Estimates for ideal, clean interfaces

Within estimated r2SCAN+rVV10, Cd (0001)/VSi₂ (0001) (remark: this method has passed no lab check, and failed one on pairs that react) is found to have a work of separation of 1.41 J/m².